| formula | functional | remark | result |
|---|---|---|---|
| P4/nmm NaMgAs(001) on P21/c Pb2O3(100) | ML-r2SCAN+rVV10 with HSE06 band edges | - | valence-band offset (NaMgAs minus Pb2O3) 1.35 eV |
| BP(111)B [F-43m]/GaN(110) [F-43m] | ML-r2SCAN+rVV10 with HSE06 band edges | - | valence-band offset (BP minus GaN) 1.92 eV |
| Fm-3m NaCl(110) on I-42d MgSiAs2(100) | ML-r2SCAN+rVV10 with HSE06 band edges | - | valence-band offset (NaCl minus MgSiAs2) -3.88 eV |
| ScAl3N4(010) [Cm] [wurtzite (11-20)]/ZnTiO3(0001) [R-3] | ML-r2SCAN+rVV10 with HSE06 band edges | - | valence-band offset (ScAl3N4 minus ZnTiO3) 1.62 eV |
| CsF(110) [Fm-3m]/CdTe(110) [F-43m] | ML-r2SCAN+rVV10 with HSE06 band edges | - | valence-band offset (CsF minus CdTe) -3.37 eV |
| I4/mcm TlInSe2(211) on Pm-3m KMgH3(110) | ML-r2SCAN+rVV10 with HSE06 band edges | - | valence-band offset (TlInSe2 minus KMgH3) 1.32 eV |
| F-43m SiGe(110) on C2/c SrSiO3(100), fit 4 | ML-r2SCAN+rVV10 with HSE06 band edges | - | valence-band offset (SiGe minus SrSiO3) 3.91 eV |
| P-3m1 Ho2O2Se(0001) on Fd-3m C(110), fit 3 | ML-r2SCAN+rVV10 with HSE06 band edges | 4f levels left out | valence-band offset (Ho2O2Se minus C) 0.16 eV |
| ZrCoBi(110) [F-43m]/ZnTe(110) [F-43m] | ML-r2SCAN+rVV10 with HSE06 band edges | - | valence-band offset (ZrCoBi minus ZnTe) 0.77 eV |
| Fm-3m LiI(100) on I-42d MgInTe2(110) | ML-r2SCAN+rVV10 with HSE06 band edges | - | valence-band offset (LiI minus MgInTe2) -1.49 eV |
| Ag2BaGeS4(100) [I-42m]/CuI(11-20) [P63mc] | ML-r2SCAN+rVV10 with HSE06 band edges | - | valence-band offset (Ag2BaGeS4 minus CuI) -0.11 eV |
| R-3m NaN3(01-12) on P-6m2 GaSe(0001) | ML-r2SCAN+rVV10 with HSE06 band edges | - | valence-band offset (NaN3 minus GaSe) -0.51 eV |
| K2SiF6(110) [Fm-3m]/As2S3(010) [P21/c] | ML-r2SCAN+rVV10 with HSE06 band edges | - | valence-band offset (K2SiF6 minus As2S3) -4.28 eV |
| Fm-3m Cs2GeF6(111) on Fd-3m CoAl2O4(100) | ML-r2SCAN+rVV10 with HSE06 band edges | - | valence-band offset (Cs2GeF6 minus CoAl2O4) -4.14 eV |
| SrSnO3(010) [Pnma]/B6O(01-12) [R-3m] | ML-r2SCAN+rVV10 with HSE06 band edges | - | valence-band offset (SrSnO3 minus B6O) -2.13 eV |
| MgF2(110) [P42/mnm]/MgPdF6(01-12) [R-3] | ML-r2SCAN+rVV10 with HSE06 band edges | - | valence-band offset (MgF2 minus MgPdF6) -0.12 eV |
| CuBSe2(101) [I-42d]/SrF2(110) [Fm-3m] | ML-r2SCAN+rVV10 with HSE06 band edges | - | valence-band offset (CuBSe2 minus SrF2) 4.65 eV |
| Bi2GeTe4(0001) [R-3m]/GaSb(110) [F-43m] | ML-r2SCAN+rVV10 with HSE06 band edges | - | valence-band offset (Bi2GeTe4 minus GaSb) -0.66 eV |
| F-43m BP(111)B on Fddd Ag2SO4(011) | ML-r2SCAN+rVV10 with HSE06 band edges | - | valence-band offset (BP minus Ag2SO4) 1.84 eV |
| Fm-3m BaS(100) on P63mc ZnO(10-10) | ML-r2SCAN+rVV10 with HSE06 band edges | - | valence-band offset (BaS minus ZnO) 0.68 eV |
| CsF(100) [Fm-3m]/AgAlSe2(101) [I-42d] | ML-r2SCAN+rVV10 with HSE06 band edges | - | valence-band offset (CsF minus AgAlSe2) -1.68 eV |
| P63/mmc MoSe2(0001) on Fm-3m KI(110) | ML-r2SCAN+rVV10 with HSE06 band edges | - | valence-band offset (MoSe2 minus KI) 0.80 eV |
| LaVO4(001) [P21/c]/Li2Te(111) [Fm-3m] | ML-r2SCAN+rVV10 with HSE06 band edges | - | valence-band offset (LaVO4 minus Li2Te) -3.69 eV |
| MoTe2(0001) [P63/mmc]/BaAgP(0001) [P63/mmc] | ML-r2SCAN+rVV10 with HSE06 band edges | - | valence-band offset (MoTe2 minus BaAgP) -1.10 eV |